Estimates, from a fitted model

For each compound: ML-estimated volume per atom [Å³]; ML-estimated formation enthalpy per atom [eV per atom]; ML-estimated melting temperature T_m [K]; ML-estimated volume modulus [GPa]; ML-estimated Debye temperature [kelvins]
europium hafnate: 13.3 -3.71 2500 180 437
Co5Sn4Br2O12: 14.0 -1.54 1700 94 352
Fe2NiC4N4: 13.8 0.21 880 55 381
Rb2Ge2S5: 28 -0.91 830 15.9 183
Ag2Ge3P2Se6S6: 23 -0.30 820 30.0 206
Ho5ZrS7Se7Pb3: 24 -1.55 1500 58 218
thallium iron bromide TlFeBr3: 28 -0.88 750 20.2 133
NdHo3ZnFe4O13: 11.7 -2.73 1800 176 462